Estimates for ideal, clean interfaces

Compound, Theory, Remark, Work of separation per unit area [J/m2]
Ti9Se2(100) on Cs2PbCl6(110), ML-predicted r²SCAN+rVV10, this method failed a lab check: work of separation, 2.5
P63/mmc Ru(10-10) on I41md TaP(101), ML-predicted r²SCAN+rVV10, -, 4.6
ScAlN2(100) [wurtzite (11-20)] on RbLuO2(0001), ML-predicted r²SCAN+rVV10, -, 0.6
VP(10-10) on LuNiSb(100), ML-predicted r²SCAN+rVV10, this method failed a lab check: work of separation, 2.4
Pm-3n W(110) on I-42d CuInTe2(110), ML-predicted r²SCAN+rVV10, this method failed a lab check: work of separation, 2.4
TiSi2(010) (Cmcm) on CuGaS2(103), ML-predicted r²SCAN+rVV10, this method failed a lab check: work of separation, 1.9
BaB2Se6(001) on La2Zr2O7(110), ML-predicted r²SCAN+rVV10, -, 0.3
Ti5Te4(110) on Co2Si(100), ML-predicted r²SCAN+rVV10, -, 2.8
Ra(100) on BaSnO3(100), ML-predicted r²SCAN+rVV10, this method failed a lab check: work of separation, 1.9
Al(100) on CuS(0001), ML-predicted r²SCAN+rVV10, -, 1.6
ThSe(100) on PbTe(100), ML-predicted r²SCAN+rVV10, this method failed a lab check: work of separation, 0.9
cubic HfO2(111) on KCl(110), ML-predicted r²SCAN+rVV10, -, 0.5
PtCoO2(0001) on ThSe2(101), ML-predicted r²SCAN+rVV10, this method failed a lab check: work of separation, 3
cubic CdSe(110) on NaI(110), ML-predicted r²SCAN+rVV10, -, 0.5
ScNi2(111) on Nb3Ge(111), ML-predicted r²SCAN+rVV10, -, 4
cubic La(111) on ThRh3(111), ML-predicted r²SCAN+rVV10, -, 3.2